Estimates, from a fitted model

For each compound: ML-estimated lattice constant c [Å]; ML-estimated Debye temperature [K]; ML-estimated thermal conductivity κ [W/(m K)]; ML-estimated melting point [K]
ErNaTe2 (R-3m, #166): 22.40, 192, 1.8, 1579
LiBa3Sb2O9 (P63/mmc, #194): 15.29, 367, 2.1, 1863
Pb2Nd2SiO7 (P-421m, #113): 6.30, 302, 1.2, 1516
Ti3Y2Si4 (P41212, #92): 7.26, 507, 7.9, 2089
Ir0.9Cr0.1O2 (P42/mnm, #136): 4.081, 444, 60, 1748
GdFeGa3Ge (I4/mmm): 8.47, 304, 9, 1179
TaGdSe4 (I41/acd, #142): 11.21, 205, 1.3, 1554
ZnTi3H6O10 (R-3, #148): 12.06, 494, 1.6, 909
Ba13H12C10O34I10 (R-3, #148): 10.06, 207, 1.3, 958
SmK3Sb2 (P-3m1, #164): 11.22, 171, 1.0, 1167
Gd1.2La0.8Ni7 (P63/mmc): 15.86, 310, 16, 1551
Co10EuLa (P6/mmm, #191): 5.25, 300, 15, 1467
YSc(GaO3)2 (P63cm): 12.03, 556, 6.9, 2131
Gd2SrCu3 (P6/mmm): 6.59, 190, 16, 1026
Sc2SrSi2 (P-3m1, #164): 8.49, 401, 3.8, 1770
La0.93Co0.07CrO3 (R-3c): 14.89, 511, 4.2, 2580
Sn5P3 (P63/mcm, #193): 10.99, 248, 14, 757
NdNaSe2 (R-3m, #166): 21.17, 239, 2.5, 1651
Hf2N (R-3m, #166): 11.02, 345, 23, 2872
Fe5MnHf2Si2 (P4/mbm, #127): 4.898, 412, 8, 1842
Rh9Ba2Si6 (R-3c, #167): 6.54, 366, 23, 1901
Se2MoH4O3 (P3221): 7.47, 216, 1.7, 489
YMnSn (P4/nmm): 6.67, 281, 2.9, 1621
Ir3Cr4NbO12 (R-3m, #166): 11.77, 460, 4.9, 1834
TmPS4 (I41/amd, #141): 10.10, 271, 2.6, 1319
TlCu2Te1.85Se0.15 (I4/mmm, #139): 15.34, 150, 7.0, 901
N2Na2Pd (P-3m1, #164): 6.89, 365, 5.6, 968
Sr2CaCu2Nd2O8 (I4/mmm, #139): 13.71, 418, 2.8, 1966
Fe2NaBa4B8Br3O18 (P42nm, #102): 8.97, 359, 2.4, 1311
AuNbS2 (P63/mmc, #194): 12.57, 235, 11, 1476
NiGe4 (I4/m): 7.10, 345, 28, 763
Zn12Tl7Ca8Sr8O39 (I4/mmm, #139): 17.30, 370, 1.8, 1644